{"compound": "WFeAs", "space_group": "Pnma, no. 62", "method": "ML-DFT (r2SCAN)", "plasma energy [eV]": 1.97}
{"compound": "YSiP3", "space_group": "P21/c", "system": "P vacancy", "method": "ML-r2SCAN with HSE06 band edges", "remark": "further charges may be stable", "(+/0) charge transition level above the VBM [eV]": 1.10}
{"compound": "(10-10) PbZn2F6 surface", "space_group": "P-31m, no. 162", "method": "ML-DFT (r2SCAN)", "ionization energy [eV]": 7.22}
{"compound": "Ba3SrZn2W2O12", "space_group": "R3m", "system": "N on O's site, in the growth that favours it most", "method": "ML-r2SCAN with HSE06 band edges", "remark": "further charges may be stable", "midgap formation energy [eV]": 1.88}